Estimated by a model fitted to DFT

* w-AlN, substitutional Ge on the Al site neighboring substitutional P on the Al site: ML-estimated DFT-HSE06 (remark: shallow levels aren't counted) (+3/+1) defect level below the bottom of the conduction band 2.4 eV